Neural-network predictions (not simulated directly)

an ML model of the study of adsorption in HSE06+D4 (starting from r²SCAN's structures) run on BaGa2O4 (P21), (11-1) surface finished: adsorption energy of F by HSE06+D4 = 0.29 eV